Surrogate-model predictions

crystal; method; remark; W_sep [J m⁻²]
film of CrB (010) on Ba5Sb4 (100); ML-estimated r²SCAN+rVV10; this method failed a lab check: work of separation; 2.18
Im-3m Nb(111) on P63/mcm Hf5Si3(0001); ML-estimated r²SCAN+rVV10; -; 4.87
film of Cu3NbS4 (110) on YFeO3 (100); ML-estimated r²SCAN+rVV10; -; 1.23
Sc (0001) on Ta2O5 (110); ML-estimated r²SCAN+rVV10; this method failed a lab check: a work of adhesion's change between two substrates; 2.75
film of BaZnOS (010) on SrAgP (10-12); ML-estimated r²SCAN+rVV10; -; 0.6
film of NdZn (100) on ThN (100); ML-estimated r²SCAN+rVV10; -; 2.58
Fd-3m Si(100) on P-43m Cu3NbSe4(100); ML-estimated r²SCAN+rVV10; -; 0.8
film of Zr2Ni (211) on TiRe (110); ML-estimated r²SCAN+rVV10; -; 4.69
Ia-3 Lu2O3(110) on Ia-3 Sc2O3(110); ML-estimated r²SCAN+rVV10; -; 2.92
film of CuInO2 (11-20) on AlGaN2 (010) [wurtzite (10-10)]; ML-estimated r²SCAN+rVV10; -; 1.44
film of cubic HfO2 (111) on PtS2 (0001); ML-estimated r²SCAN+rVV10; -; 0.61
Pm-3m Fe4N(110) on Ibam Ti6Ge5(010); ML-estimated r²SCAN+rVV10; -; 3.89